Machine-learning estimates, not calculations

ML-predicted r2SCAN+rVV10 predicts that BAs (111)A with a NiAl (111) overlayer (remark: this method failed a lab check: work of separation) has a work of separation W_sep of 2.87 J/m2.